# Properties predicted by machine learning for known or invented materials

crystal  space group  case  method  result
triclinic AsS  P-1  temp. 300 K  ML-r2SCAN+rVV10  κph ∥ c 0.95 W/(m K)
orthorhombic Li2WO4·H2O  Ama2  -  ML-r2SCAN shifted to the HSE06 gap  ideal solar cell efficiency for a 0.5 μm thick absorber with direct absorption only 0.0 %
triclinic LiCu4B10C10N10I5  P-1  -  ML-DFT-r2SCAN  maximum polar-mode LO frequency ωLO 1955 cm⁻¹
orthorhombic NiCrSe4  Cmcm  (110) facet  ML-r2SCAN+U  scalar surface stress ½ Tr f (positive if tensile) 0.40 N/m